## cubic SrAl intermetallic [Pm-3m, no. 221], Al–Sr exchange defect, charge: 0
ML-DFT-r2SCAN results
formation energy of a close antisite pair: 2.38 eV